Surrogate-model predictions

Pm-3m HoRh(110) on F-43m GaAs(110) by ML-r2SCAN+rVV10 (remark: this method failed a lab check: work of separation) -> work of separation 2.1 J m-2
Rb₂Te(111) covered by Pd(111) by ML-r2SCAN+rVV10 (remark: this method failed a lab check: work of separation) -> work of separation 1 J m-2
t-HfO₂(001) covered by Ag₂BaSnS₄(001) by ML-r2SCAN+rVV10 -> work of separation 0.6 J m-2
Pm-3m LaMg(100) on Cmcm CaAg(010) by ML-r2SCAN+rVV10 -> work of separation 1.1 J m-2
trigonal La₂O₃(0001) covered by ZrGe(001) by ML-r2SCAN+rVV10 (remark: this method failed a lab check: work of separation) -> work of separation 1.7 J m-2
CsCuO(110) covered by BaZnF₄(110) by ML-r2SCAN+rVV10 -> work of separation 0.7 J m-2
Cd(0001) covered by Fe₃Si(111) by ML-r2SCAN+rVV10 -> work of separation 2 J m-2
Ce(001) on LaGaO3(120) (orthorhombic perovskite structure) by ML-r2SCAN+rVV10 (remark: this method failed a lab check: a work of adhesion's change between two substrates) -> work of separation 2.2 J m-2
Cu(111) coating on ζ-Fe2N-structured Mo₂C(111) by ML-r2SCAN+rVV10 (remark: this method has passed no lab check, and failed one on pairs that react) -> work of separation 3.1 J m-2
YGe(001) covered by InTe(100) by ML-r2SCAN+rVV10 -> work of separation 1.1 J m-2
LiC(011) covered by Zr(0001) by ML-r2SCAN+rVV10 (remark: this method failed a lab check: work of separation) -> work of separation 1.9 J m-2
Na₃OCl(110) covered by Dy(0001) by ML-r2SCAN+rVV10 (remark: this method failed a lab check: work of separation) -> work of separation 1.2 J m-2
Ce(001) coating on CuAl2-structured Ni₂B(112) by ML-r2SCAN+rVV10 (remark: this method has passed no lab check, and failed one on pairs that react) -> work of separation 3.9 J m-2
I-42d CdSiAs2(110) on R-3m KErTe2(10-14) by ML-r2SCAN+rVV10 -> work of separation 0.4 J m-2
NaLuS₂(10-14) covered by Ti₂InN(0001) by ML-r2SCAN+rVV10 (remark: this method failed a lab check: work of separation) -> work of separation 1.7 J m-2
AlAs(110) covered by hexagonal NbN(10-10) by ML-r2SCAN+rVV10 (remark: this method failed a lab check: work of separation) -> work of separation 1.1 J m-2
I4/mmm Pa(101) on Pbca HfO2(010) by ML-r2SCAN+rVV10 (remark: this method failed a lab check: work of separation) -> work of separation 2.8 J m-2
RbHgF₃(110) covered by AlAs(110) by ML-r2SCAN+rVV10 -> work of separation 2 J m-2
Nb₄O₅(201) covered by HfSi(001) by ML-r2SCAN+rVV10 -> work of separation 2.1 J m-2
P6422 TaSi2(10-11) on Fm-3m LaMg3(111) by ML-r2SCAN+rVV10 -> work of separation 2.8 J m-2
Pm-3m CoGa(110) on P-3m1 Ag2F(01-11) by ML-r2SCAN+rVV10 -> work of separation 1.9 J m-2
BiInO₃(100) covered by Au(100) by ML-r2SCAN+rVV10 (remark: this method failed a lab check: work of separation) -> work of separation 0.9 J m-2
Ti(10-11) covered by FeCo(110) by ML-r2SCAN+rVV10 -> work of separation 5.1 J m-2
YCu₅(11-21) covered by β-Co(111) by ML-r2SCAN+rVV10 -> work of separation 3.4 J m-2
Pm-3m PrB6(111) on Fm-3m Pd(100) by ML-r2SCAN+rVV10 -> work of separation 3.1 J m-2
P4/nmm BiOF(001) on I4/mmm Ba2PbO4(001) by ML-r2SCAN+rVV10 -> work of separation 0.7 J m-2
P21/c MoO2(100) on Pnma LaBO3(011) by ML-r2SCAN+rVV10 (remark: this method failed a lab check: work of separation) -> work of separation 1.3 J m-2
Ni₃Ge(110) covered by Ni₃Se₂(01-12) by ML-r2SCAN+rVV10 -> work of separation 2.4 J m-2
Na(110) covered by ZrGe(010) by ML-r2SCAN+rVV10 -> work of separation 0.9 J m-2
Ba₃Nb₂O₈(01-12) covered by Mo(100) by ML-r2SCAN+rVV10 (remark: this method failed a lab check: work of separation) -> work of separation 1 J m-2
TiN(100) covered by YMg(110) by ML-r2SCAN+rVV10 -> work of separation 1.9 J m-2
cubic CdSe(100) covered by SiB₃(100) by ML-r2SCAN+rVV10 -> work of separation 2.2 J m-2